Surrogate-model predictions

[ML-estimated HSE06] 4H-SiC, B_Si–Cuᵢ complex: Eb for neutral defects (positive = bound) = 3.9 eV
[ML-HSE06] diamond cubic Si (Fd-3m), Cu_Si–Naᵢ complex: Eb for Cu_Si⁰ + Naᵢ⁺¹ ⇌ (Cu_Si-Naᵢ)⁺¹ (positive = bound) = 0.34 eV
[surrogate HSE06] hexagonal La2O3 (P-3m1), Cd on La's site next to interstitial O: Eb for Cd_La⁻³ + Oᵢ⁻² ⇌ (Cd_La-Oᵢ)⁻⁵ (positive = bound) = -0.26 eV
[estimated HSE06] monoclinic HfO₂, C_O–Li_Hf complex: Eb for C_O⁺⁶ + Li_Hf⁻¹ ⇌ (C_O-Li_Hf)⁺⁵ (positive = bound) = 4.37 eV
[estimated HSE06] baddeleyite (ZrO₂), W_Zr–Y_Zr complex: Eb for W_Zr⁺² + Y_Zr⁻¹ ⇌ (W_Zr-Y_Zr)⁺¹ (positive = bound) = 0.58 eV
[ML-HSE06] hexagonal BN, W_B–Y_B complex: Eb for W_B⁰ + Y_B⁰ ⇌ (W_B-Y_B)⁰ (positive = bound) = 0.83 eV
[ML-estimated HSE06] monoclinic Ga₂O₃, B_Ga–Be_Ga complex: Eb for neutral defects (positive = bound) = 0.19 eV
[surrogate HSE06] alpha-GaN, C_N–Naᵢ complex: Eb for Fermi energy at the conduction band edge (positive = bound) = 0.65 eV
[estimated HSE06] beta-Si₃N₄ (P6₃/m), Sn_Si–Zn_Si complex: Eb for neutral defects (positive = bound) = 0.22 eV
[ML-predicted HSE06] ZB InP, B_In–V_P complex: Eb for B_In⁰ + V_P⁺¹ ⇌ (B_In-V_P)⁺¹ (positive = bound) = 0.3 eV
[surrogate HSE06] 2H-MoS₂, Si_Mo–Si_Mo complex: Eb for Si_Mo⁻² + Si_Mo⁻¹ ⇌ (Si_Mo-Si_Mo)⁻³ (positive = bound) = -0.34 eV
[estimated HSE06] α-quartz GeO2 (P3121), In on Ge's site next to a vacancy of Ge: Eb for In_Ge⁺¹ + V_Ge⁰ ⇌ (In_Ge-V_Ge)⁺¹ (positive = bound) = 2.64 eV
[estimated HSE06] 2H-WSe₂, F_Se–Re_W complex: Eb for neutral defects (positive = bound) = 0.61 eV
[ML-estimated HSE06] tungstenite (WS₂) (P6₃/mmc), Ga_W–Hf_W complex: Eb for Ga_W⁻¹ + Hf_W⁻¹ ⇌ (Ga_W-Hf_W)⁻² (positive = bound) = -0.03 eV
[ML-estimated HSE06] zinc-blende GaAs (F-43m), Mg_Ga–Na_Ga complex: Eb for Mg_Ga⁻¹ + Na_Ga⁰ ⇌ (Mg_Ga-Na_Ga)⁻¹ (positive = bound) = 0.18 eV
[estimated HSE06] α-Al₂O₃, Ga_O–Mo_Al complex: Eb for Ga_O⁻¹ + Mo_Al⁻¹ ⇌ (Ga_O-Mo_Al)⁻² (positive = bound) = 1.89 eV
[surrogate HSE06] diamond-cubic Ge, Pd_Ge–Te_Ge complex: Eb for neutral defects (positive = bound) = 1.96 eV
[ML-HSE06] fluorite CaF₂, Cl_F–Naᵢ complex: Eb for Cl_F⁰ + Naᵢ⁺¹ ⇌ (Cl_F-Naᵢ)⁺¹ (positive = bound) = 0.27 eV
[ML-HSE06] HfZrO4 (Pc), Al on Hf's site next to interstitial Cu, an ordered alloy: Eb for Al_Hf⁻¹ + Cuᵢ⁻¹ ⇌ (Al_Hf-Cuᵢ)⁻² (positive = bound) = 0.37 eV
[surrogate HSE06] wurtzite AlN (P6₃mc), As_Al–Zn_Al complex: Eb for As_Al⁺² + Zn_Al⁻¹ ⇌ (As_Al-Zn_Al)⁺¹ (positive = bound) = 1.19 eV
[estimated HSE06] monoclinic indium gallium zinc oxide InGaZnO₄ (P2/m), Mg_Ga–Fᵢ complex, an ordered alloy: Eb for Mg_Ga⁻¹ + Fᵢ⁺¹ ⇌ (Mg_Ga-Fᵢ)⁰ (positive = bound) = 0.97 eV
[ML-estimated HSE06] zinc-blende ZnS, Zr_Zn–Nᵢ complex: Eb for Fermi energy at the conduction band edge (positive = bound) = 0.14 eV
[ML-HSE06] zinc-blende SiGe, Au_Si–Naᵢ complex, an ordered alloy: Eb for Fermi energy at the conduction band edge (positive = bound) = 0.91 eV
[ML-HSE06] c-In₂O₃, La_In–V_O complex: Eb for La_In⁰ + V_O⁺² ⇌ (La_In-V_O)⁺² (positive = bound) = 0.1 eV
[ML-predicted HSE06] rutile SnO₂ (P4₂/mnm), Mn_Sn–Ni_Sn complex: Eb for Fermi energy at mid-gap (positive = bound) = 0.54 eV
[surrogate HSE06] alpha-quartz SiO2 (P3221), Be on Si's site next to interstitial Na: Eb for Be_Si⁰ + Naᵢ⁺¹ ⇌ (Be_Si-Naᵢ)⁺¹ (positive = bound) = 0.67 eV